Estimates, from a fitted model

For each compound: ML-estimated band gap [eV]; ML-estimated bulk modulus [GPa]; ML-estimated thermal conductivity [W/(cm K)]; ML-estimated static dielectric constant ε(0); ML-estimated linear thermal expansion coefficient [10⁻⁶/K]
ZrIr0.85Os0.15Sb | 1.56, 156, 0.054, 21.4, 7.0
Ag2H2MoO3F4 | 3.41, 37.5, 0.0067, 8.7, 21.6
Pnma K3WO4Cl | 5.15, 25.4, 0.0125, 6.1, 30.8
Cd0.97Ga0.03O | 2.64, 145, 0.062, 18.2, 13.5
Ca6GaSbN4 | 1.34, 67, 0.0236, 14.7, 13.8
NaRb2VCl6 | 2.60, 21.6, 0.0100, 6.4, 28.4
BiSe0.9S0.1F | 1.28, 42.5, 0.0085, 60, 19.5
Ge2Sb0.9Rb0.1S2I3 | 1.85, 14.9, 0.0067, 14.9, 22.4
Rb3In0.2Ga0.8P2 | 1.35, 20.8, 0.0092, 10.2, 27.0
ZnIn2Se1.74Te2.26 | 1.55, 34.6, 0.0187, 11.0, 9.2
MgIn2Te2S2 | 1.92, 32.2, 0.0137, 10.5, 9.0
KAgS5 | 2.33, 17.5, 0.0084, 8.7, 26.8
Ba0.04Co0.96CrO4 | 1.50, 66, 0.0343, 8.2, 11.0
Na5Al0.75Ga0.25Te4 | 2.42, 20.8, 0.0081, 9.3, 29.1
Ag0.9Li0.1InS2 | 1.95, 54, 0.0102, 11.6, 9.3
Bi2LiSe4 | 0.44, 38.3, 0.0086, 92, 19.0
BiTe0.8Se0.2F | 0.68, 38.7, 0.0077, 48.1, 20.3
Al4Cd3Se6S4Cu2 | 2.44, 63, 0.0138, 8.9, 7.5
Zn6Ge3As2P4 | 1.03, 67, 0.0274, 17.7, 10.4
CsZnCl3 | 6.40, 13.7, 0.0061, 6.9, 32.7
SrLa0.97Gd0.03AgTe3 | 1.60, 38.0, 0.0083, 15.1, 15.2
Cs3Cr2P3S12 | 1.68, 18.3, 0.0094, 7.9, 21.0
Na0.4Li0.1GePb1.75S4 | 2.06, 32.7, 0.0061, 35.9, 16.0
FeSF | 1.77, 66, 0.0447, 11.0, 15.7